crystal & symmetry & system & theory & valence band maximum below the vacuum level [eV] \\
\hline
orthorhombic SnCa2O4(001) surface & No. 61 & - & ML-r2SCAN & 4.73 \\
cubic BeTe(110) surface & No. 216 & - & ML-r2SCAN & 5.54 \\
orthorhombic Ta2MgS4(051) surface & No. 44 & - & ML-r2SCAN & 4.31 \\
K3GdP2 & Ibam & (110) surface & ML-r2SCAN+rVV10 & 2.10 \\
orthorhombic SrAcO4(100) surface & No. 38 & - & ML-r2SCAN+rVV10 & 4.49 \\
LaCrO3 & Pnma & (011) surface & ML-r2SCAN & 3.94 \\
orthorhombic AlScGeO5(010) surface & No. 55 & - & ML-r2SCAN & 7.83 \\
rhombohedral PdBa3As2(0001) surface & No. 166 & - & ML-r2SCAN & 1.86 \\